Estimates, from a fitted model

# ML-estimated total thermal conductivity [W/m·K]
Cu3NbS3.74Se0.26 [P-43m, #215] 3.37
La3Ag4B5O14 1.54
Nd0.02Yb0.98VO4 [I41/amd] 4.33
AlAg9Se6 0.256
Sb2.05As0.95S2 0.97
Y0.01Al0.99N 62
Na2Ge3WSe7 0.91
TeSe2 [P-3m1] 1.55
Ni3Sb4Sc3 4.50
Cu3PS0.7Se3.3 1.44
HfCuSi 18.6
PtI 15.9
Pd(CS3)2 10.7
Mg2Ru3Sb 24.1
Mn0.6Cr0.4 7.3
Rb3Bi2I6Cl3 0.236